Surrogate-model predictions for materials that may not exist.

Formula	Space group	Functional	Result
Sr₆Cd₃Fe₁₄Co₂Ag₉	#38	ML-DFT (r2SCAN)	real dielectric function ε1(633 nm) -5
CaLaSSnO₆	#1	ML-r2SCAN+U	estimated logarithmic volume derivative of the minimum direct bandgap 0.6 eV